Estimates for ideal, clean interfaces

formula  theory  remark  interfacial work of separation [J/m2]
rhombohedral La₂GeI₂(0001) deposited on tetragonal PtS(110)  estimated r2SCAN+rVV10  -  0.28
tetragonal Ca₄As₂O(001) deposited on cubic ScPtSb(110)  estimated r2SCAN+rVV10  -  1
TiSi₂(010) (Cmcm) deposited on monoclinic Ir₄Si₅(001)  estimated r2SCAN+rVV10  -  3.65
tetragonal CuInSe₂(101) deposited on rhombohedral Ba₂NF(01-12)  estimated r2SCAN+rVV10  -  0.55
rock-salt ThSe(100) deposited on hexagonal GaS(0001)  estimated r2SCAN+rVV10  this method failed a lab check: work of separation  0.58
antiperovskite Ti₃InN(111) deposited on α-BiNbO₄(010)  estimated r2SCAN+rVV10  this method failed a lab check: work of separation  2.21
Si₂N₂O(010)–Ni(001) interface  estimated r2SCAN+rVV10  this method failed its lab check  2.63
P-31m Ta2N(0001) on Cmcm TlI(010)  estimated r2SCAN+rVV10  this method failed a lab check: work of separation  1.19
hexagonal InN(11-20) deposited on rhombohedral MgPSe₃(0001)  estimated r2SCAN+rVV10  -  0.38
cubic Lu₂Ti₂O₇(100) deposited on cubic NaF(100)  estimated r2SCAN+rVV10  -  0.46
orthorhombic P(010) deposited on orthorhombic CaSO₄(001)  estimated r2SCAN+rVV10  -  0.23
tetragonal BaTiO₃(100) deposited on cubic MgS(100)  estimated r2SCAN+rVV10  -  0.86
Fm-3m ScSb(100) on Pm-3m BaMoO3(111)  estimated r2SCAN+rVV10  -  1.9
Pm-3m YZn(110) on I41/amd Sn(110)  estimated r2SCAN+rVV10  -  2.04
orthorhombic LaAsTe(101) deposited on cubic SnF₃(100)  estimated r2SCAN+rVV10  -  0.48
hexagonal Zr(0001) deposited on cubic Ir₃Ge₇(100)  estimated r2SCAN+rVV10  -  3.62
hexagonal Ti₃Se₄(10-10) deposited on tetragonal TiGa₃(112)  estimated r2SCAN+rVV10  -  1.54
cubic NdB₆(111) deposited on hexagonal Pd₂Ge(11-21)  estimated r2SCAN+rVV10  -  1.91
cubic GaN(110) deposited on pyrite-type RuTe₂(100)  estimated r2SCAN+rVV10  -  0.79
baddeleyite-type HfO₂(001)–La(001) interface  estimated r2SCAN+rVV10  this method failed a lab check: a work of adhesion's change between two substrates  2.16
cubic CeO₂(111) deposited on trigonal Nd₂O₂S(0001)  estimated r2SCAN+rVV10  -  2.34
hexagonal Ti₂GaC(0001) deposited on trigonal Ti₃O(0001)  estimated r2SCAN+rVV10  -  4.49
hexagonal Ni₃N(11-21) deposited on rhombohedral RbYS₂(0001)  estimated r2SCAN+rVV10  this method failed a lab check: work of separation  0.42
BaWO₄(001)–Ce(001) interface  estimated r2SCAN+rVV10  this method failed a lab check: a work of adhesion's change between two substrates  1.03